ML-hybrid DFT (HSE06) gives F2 Tl1 V1 (No. 166) a predicted band gap Eg of 0.00 eV.
ML-hybrid DFT (HSE06) gives Ag1 Al1 Cd1 Se3 (No. 9) a predicted band gap Eg of 1.83 eV.